Estimates, from a fitted model

For each compound: ML-estimated volume per atom [Å³]; ML-estimated formation enthalpy [eV/atom]
Rb2UAs2O9 | 17.68, -2.25
CrUFe | 15.01, -0.03
Ba6La3Pa3Si2O22 | 16.50, -3.61
UKSeO$_{6}$F (Pca2$_{1}$, No. 29) | 16.41, -2.26
Ba2Pu2Bi2Cu2O11 | 14.51, -2.32
Pa4CuO11 | 13.23, -3.50
ThNa$_{2}$N$_{2}$ (P-3, No. 147) | 16.43, -0.95
ThAgRbF$_{6}$ (P-3, No. 147) | 16.23, -3.31
UNa$_{2}$Ge$_{2}$S$_{9}$ | 24.5, -0.92
La$_{3}$Sb$_{0.5}$Np$_{0.5}$O$_{7}$ | 15.84, -3.45
Ag$_{2}$U$_{3}$Se$_{2}$O$_{16}$ | 15.31, -2.05
UOs | 19.25, -0.23
ULi$_{4}$Cs$_{2}$O$_{6}$ | 15.66, -2.50
NaNpLiS3 | 21.4, -1.68
Y$_{3}$PuH$_{8}$O$_{11}$F$_{2}$ | 10.15, -2.43
PuK$_{4}$O$_{5}$ | 17.83, -2.27
U2V | 18.30, -0.05
ThIN | 25.8, -2.00
Hg$_{2}$Cr$_{4}$Pa$_{2}$S$_{13}$ | 20.3, -1.08
AgNp$_{2}$Se$_{6}$ | 24.3, -1.05
lanthanum polonide | 35.0, -1.55
NiUSb | 21.4, -0.64
ThLiKF$_{6}$ | 14.08, -3.87
VPK$_{6}$UO$_{6}$ | 19.61, -2.15
Cs$_{2}$ThMo$_{2.82}$Co$_{0.18}$O$_{12}$ | 18.23, -2.44
ThFe2P2 | 15.63, -0.99
Tl2Li4UO6 | 13.83, -2.21